Estimates, from a fitted model

Columns: ML-estimated melting point [kelvin]; ML-estimated total thermal conductivity [W/m·K]; ML-estimated formation enthalpy per atom [eV/atom]; ML-estimated Debye temperature [K]
Tb₁₁B₁₀ 1787, 18.4, -0.50, 321
Si12Mo 1430, 20.1, -0.08, 624
thallous triiodide (TlI₃) 487, 0.444, -0.34, 92.1
Ca3Bi 1530, 1.59, -0.68, 224
Os₂ZnO₈ 759, 3.11, -1.0, 201
SiRu4 1968, 15.2, -0.19, 396
Rb₂Si₅NiO₁₂ 1487, 2.13, -2.8, 421
ReI₄ (#205) 678, 0.95, -0.12, 108